Formula	Symmetry	System	Method	Remark	Result
Al4As3P	P-43m	As on P's site, in the growth that favours it most	ML-r2SCAN+rVV10 with HSE06 band edges	further charges may be stable	defect formation enthalpy with the Fermi energy at midgap -0.05 eV
Pt(100) [Fm-3m] on RbDyO2(0001) [R-3m]	-	-	ML-r2SCAN+rVV10 with HSE06 band edges	this method failed a lab check; 4f levels left out	Schottky barrier height for electrons 4.26 eV